Rough figures, taken from calculations and perturbed at random

approximate HSE gives the Mg-La pair (Mg_Al–La_Al) in sapphire (Al₂O₃) a (0/−) level relative to the valence band maximum of 1.24 eV.
approximate HSE predicts that La on Hf's site next to W on Hf's site in monoclinic HfO2 (space group P21/c) (remark: some electrons of La_Hf–W_Hf(-4) may be the host's own) has a (2−/4−) level relative to the valence band maximum of 5.82 eV.
approximate HSE predicts that C on O's site next to Ga on Hf's site in HfZrO4 (space group Pc) (an ordered alloy) has a (3+/+) level relative to the valence band maximum of 3.31 eV.